lithium orthophosphate (Pmn21) by ML-DFT-r2SCAN -> static dielectric constant 5.27
TlKMn2Br6 (Pnma) by ML-r2SCAN+U+rVV10 -> E_form -1.34 eV/atom